Formula & Symmetry & Theory & Absorption of a small sphere in water (700 to 1350 nm) [μm²/μm³] \\
\hline
FePtAg & I4mm & ML-DFT (r2SCAN) & 4.64 \\
Pr$_{3}$Ge$_{2}$Bi$_{4}$As & I4cm & ML-r2SCAN+rVV10 & 4.92 \\
TaAs & P$\bar{6}$m2 & ML-DFT (r2SCAN) & 3.39 \\
Ta$_{14}$WIr & Cmmm & ML-DFT (r2SCAN) & 4.77 \\
HfPt2Zn & P4/mmm & ML-DFT (r2SCAN) & 4.76 \\
Sc6Mn3Ni6Ir2Ga & P-3m1 & ML-DFT (r2SCAN) & 4.95 \\
Mg$_{12}$Ta$_{4}$FeNiPt$_{3}$ & I422 & ML-DFT (r2SCAN) & 4.45 \\
SiPt$_{8}$Zn$_{2}$ & C2/m & ML-DFT (r2SCAN) & 3.99 \\
CrRhPt$_{2}$ & P4/mmm & ML-DFT (r2SCAN) & 3.49 \\
Mg$_{2}$ZrNi$_{2}$ & Immm & ML-DFT (r2SCAN) & 5.15 \\
Ca$_{2}$Cu$_{5}$Ga$_{5}$ & Pmmm & ML-DFT (r2SCAN) & 5.31 \\
Sr2Ag5Sc3 & Ibam & ML-DFT (r2SCAN) & 6.17 \\